Estimates, from a fitted model

For the model, P63mc Al0.6In0.4N gets an ML-estimated band gap of 3.4 electron volts.